Within ML-HSE06 + SOC, Zn0.875Cd0.125Se0.0625Te0.9375/In0.75Al0.25Sb on GaSb(001) (remark: this method failed a lab check) is found to have a hole barrier from the first layer into the second of -0.86 eV.